Estimates for ideal, clean interfaces

ML-predicted r2SCAN+rVV10 predicts that cubic perovskite KTaO$_3$(110) with a cubic Rb$_2$Se(110) overlayer has a work of separation of 0.78 J m-2. ML-predicted r2SCAN+rVV10 predicts that Sr(111) on top of LaOBr(001) (remark: this method failed a lab check: a work of adhesion's change between two substrates) has a work of separation of 0.4 J m-2. ML-predicted r2SCAN+rVV10 predicts that zircon-type ThSiO$_4$(110) with a rhombohedral MgCN$_2$(01$\bar{1}$2) overlayer has a work of separation of 1.15 J m-2. ML-predicted r2SCAN+rVV10 predicts that orthorhombic Ca$_2$Sn(100) with an orthorhombic TiSi(110) overlayer (remark: this method failed a lab check: work of separation) has a work of separation of 1.47 J m-2. ML-predicted r2SCAN+rVV10 gives tetragonal ThOTe(001) with a monoclinic Y$_2$Si$_2$O$_7$(110) overlayer a work of separation of 0.36 J m-2. ML-predicted r2SCAN+rVV10 predicts that tetragonal InGaSb$_2$(001) [zincblende (100)] with a cubic MgAg(110) overlayer (remark: this method failed a lab check: work of separation) has a work of separation of 1.11 J m-2. ML-predicted r2SCAN+rVV10 predicts that NiAl(110) on top of LiGaO$_2$(100) (remark: this method failed a lab check: a work of adhesion's change between two substrates) has a work of separation of 1.89 J m-2. ML-predicted r2SCAN+rVV10 predicts that rhombohedral Sb$_2$Te$_3$(0001) with a cubic LaSn$_3$(111) overlayer (remark: this method failed a lab check: work of separation) has a work of separation of 0.55 J m-2.